ML estimates for materials that may not exist (not simulated directly):

ML-r2SCAN+rVV10 run on Nb(110) on a NiSi(111) (MnP structure) substrate (remark: this method failed a lab check) finished: work of separation = 4.23 J/m²
ML-r2SCAN run on Sc6CuZn5 (Cmmm) finished: bulk modulus = 84 GPa